Predictions of a model fitted to DFT for materials that may not exist.

orthorhombic Cd2Cl11Cs3K2Tl2 (No. 61) by ML-r2SCAN+rVV10 => effective mass of a hole (m*h) 1.7 mₑ
tetragonal K3MgF5 (potassium magnesium fluoride) (No. 140) by ML-r²SCAN => effective mass of a hole (m*h) 7 mₑ
RbNa2TaSe4 (I-42m) by ML-r2SCAN+rVV10 => effective mass of a hole (m*h) 1.6 mₑ
tetragonal Be2CoO8Rh2Y (No. 91) by ML-r2SCAN+U+rVV10 => effective mass of a hole (m*h) 6 mₑ
monoclinic AsRbS4Sr (No. 11) by ML-r2SCAN+rVV10 => effective mass of a hole (m*h) 1.2 mₑ
triclinic BrF8Sb (No. 2) by ML-r2SCAN+rVV10 => effective mass of a hole (m*h) 21 mₑ
orthorhombic HgO4RaS4Zn6 (No. 31) by ML-r²SCAN => effective mass of a hole (m*h) 1.3 mₑ
orthorhombic AsGaSe5Y2 (No. 36) by ML-r²SCAN => effective mass of a hole (m*h) 0.6 mₑ
monoclinic B4Ga2Na4O17Y4 (No. 11) by ML-r2SCAN+rVV10, without spin-orbit coupling, averaged at 300 K, over all directions => ⟨mh*⟩ 6 mₑ
orthorhombic K8Bi2Te (potassium bismuth telluride) (No. 71) by ML-r2SCAN+rVV10 => effective mass of a hole (m*h) 2.6 mₑ
monoclinic Co(NH3)6(SeCN)Cl2 (No. 12) by ML-r2SCAN+rVV10 => effective mass of a hole (m*h) 10 mₑ
In2Te2S (Imm2) by ML-r2SCAN+rVV10 => effective mass of a hole (m*h) 0.7 mₑ